Calculated results with some random noise added

rutile SnO2 (P42/mnm), vacancy of O next to interstitial H
functional: approximate HSE06
remark: the atom fills the vacancy
(3+/+) defect level below the bottom of the conduction band: 1.09 eV

tungsten (W), V$_\text{W}$-mediated Pt$_\text{W}$ diffusion
functional: approximate r²SCAN
migration energy (E$_m$) for three-dimensional transport: 1.12 eV

monoclinic ordered Hf$_{0.5}$Zr$_{0.5}$O$_2$ (No. 7), O vacancy adjacent to a Zr vacancy (VO–VZr), alloy in an ordered configuration
functional: approximate HSE06
remark: the host may rearrange around v_O–v_Zr(0); v_Zr(0) can rearrange into a lower defect; the host may rearrange around v_Zr(0); v_Zr can rearrange into a lower defect
binding energy E$_b$ (positive = bound) for neutral defects: 5.88 eV

4H-silicon carbide (No. 186), substitutional B on the C site adjacent to an O interstitial defect (B$_\text{C}$–O$_\text{i}$)
functional: approximate HSE06
(2+/+) defect level below the bottom of the conduction band: 2.55 eV

gallium nitride (GaN), substitutional As on the N site adjacent to substitutional Li on the Ga site (AsN–LiGa)
functional: approximate HSE06
remark: As_N–Li_Ga can rearrange into a lower defect
binding energy E$_b$ (positive = bound) for As$_\text{N}^{×}$ + Li$_\text{Ga}$′ ⇌ (As$_\text{N}$–Li$_\text{Ga}$)′: 1.31 eV

alpha-quartz SiO2 (P3221), C on O's site next to Ge on Si's site
functional: approximate HSE06
remark: C_O–Ge_Si(+3) can rearrange into a lower defect; C_O–Ge_Si(+3) has rearranged away from the named sites; C_O–Ge_Si(+3) may not be converged; C_O–Ge_Si can rearrange into a lower defect; the host may rearrange around C_O–Ge_Si(+3)
binding energy E$_b$ (positive = bound) for C$_\text{O}^{••}$ + Ge$_\text{Si}^{×}$ + h⁺ ⇌ (C$_\text{O}$–Ge$_\text{Si}$)$^{•••}$: 1.81 eV

alpha-aluminum oxide, substitutional C on the O site adjacent to a H interstitial defect (C$_\text{O}$–H$_\text{i}$)
functional: approximate HSE06
(3+/+) defect level below the bottom of the conduction band: 6.18 eV

zinc oxide (ZnO), substitutional N on the O site adjacent to a Li interstitial defect (N$_\text{O}$–Li$_\text{i}$)
functional: approximate HSE06
remark: N_O–Li_i(+4) may not be converged; the host may rearrange around N_O(+3)
binding energy E$_b$ (positive = bound) for Fermi energy at the valence band edge: -1.24 eV

monoclinic hafnia, substitutional Si on the Hf site adjacent to substitutional Y on the Hf site (SiHf–YHf)
functional: approximate HSE06
binding energy E$_b$ (positive = bound) for Fermi energy at mid-gap: 0.62 eV

zinc blende ZnS, S vacancy adjacent to a H interstitial defect (V$_\text{S}$–H$_\text{i}$)
functional: approximate HSE06
binding energy E$_b$ (positive = bound) for V$_\text{S}^{×}$ + H$_\text{i}^{•}$ ⇌ (V$_\text{S}$–H$_\text{i}$)$^{•}$: 2.23 eV

zinc blende boron arsenide, substitutional Be on the B site adjacent to substitutional C on the As site (BeB–CAs)
functional: approximate HSE06
remark: Be_B–C_As(0) may not be converged
(0/-) defect level above the top of the valence band: -0.16 eV

2H-MoS2 (P63/mmc), Nb on Mo's site next to a vacancy of S
functional: approximate HSE06
binding energy E$_b$ (positive = bound) for Nb$_\text{Mo}$′ + V$_\text{S}^{×}$ ⇌ (Nb$_\text{Mo}$–V$_\text{S}$)′: 0.47 eV

monoclinic gallium(III) oxide, substitutional F on the O site adjacent to substitutional N on the O site (FO–NO)
functional: approximate HSE06
remark: F_O–N_O(+4) may not be converged
(4+/2+) defect level above the top of the valence band: 0.74 eV

monoclinic ZrO2 (P21/c), Sc on Zr's site next to Ta on Zr's site
functional: approximate HSE06
remark: the host may rearrange around Sc_Zr(+1)
binding energy E$_b$ (positive = bound) for Sc$_\text{Zr}^{•}$ + Ta$_\text{Zr}^{•}$ ⇌ (Sc$_\text{Zr}$–Ta$_\text{Zr}$)$^{••}$: 0.14 eV

zircon-type hafnium silicate, diffusion of interstitial K, q=+1
functional: approximate HSE06
migration barrier E$_m$ in the [0 0 1] direction: 0.54 eV

TiSi2 (Fddd), Cr migration by the vacancy mechanism, C54, on Ti's site, paired with a vacancy of Ti
functional: approximate r²SCAN
migration barrier E$_m$ in the [0 1 1] direction: 3.81 eV

c-boron nitride, substitutional O on the N site adjacent to a B vacancy (ON–VB)
functional: approximate HSE06
(+/0) defect level above the top of the valence band: 0.56 eV

diamond cubic Si (Fd-3m), Au on Si's site next to B on Si's site
functional: approximate HSE06
remark: at or just beyond a band edge in HSE06
(2+/+) defect level above the top of the valence band: -0.2 eV

aluminum arsenide (AlAs), substitutional C on the As site adjacent to substitutional C on the As site (CAs–CAs)
functional: approximate HSE06
remark: at or just beyond a band edge in HSE06
(-/2-) defect level above the top of the valence band: 0.19 eV

bixbyite In2O3 (Ia-3), Hf on In's site next to Hf on In's site
functional: approximate HSE06
binding energy E$_b$ (positive = bound) for Hf$_\text{In}^{•}$ + Hf$_\text{In}^{•}$ ⇌ (Hf$_\text{In}$–Hf$_\text{In}$)$^{••}$: -0.51 eV

germanium (Ge), S on a lattice site adjacent to a H interstitial defect (S$_\text{Ge}$–H$_\text{i}$)
functional: approximate HSE06
binding energy E$_b$ (positive = bound) for Fermi energy at the conduction band edge: 1.26 eV

monoclinic IGZO (InGaZnO$_4$) (No. 10), substitutional W on the In site adjacent to a F interstitial defect (W$_\text{In}$–F$_\text{i}$), alloy in an ordered configuration
functional: approximate HSE06
remark: F_i can rearrange into a lower defect
binding energy E$_b$ (positive = bound) for W$_\text{In}^{••}$ + F$_\text{i}$′ ⇌ (W$_\text{In}$–F$_\text{i}$)$^{•}$: 0.93 eV

GeO2 (P42/mnm), Si migration by the interstitial mechanism, rutile, charge +4
functional: approximate r²SCAN
migration barrier E$_m$ in the [0 0 1] direction: 0.79 eV

cubic Y2O3 (Ia-3), Ge on Y's site next to interstitial O
functional: approximate HSE06
remark: the host may rearrange around Ge_Y–O_i(+3)
binding energy E$_b$ (positive = bound) for Ge$_\text{Y}^{•}$ + O$_\text{i}^{••}$ ⇌ (Ge$_\text{Y}$–O$_\text{i}$)$^{•••}$: 0.3 eV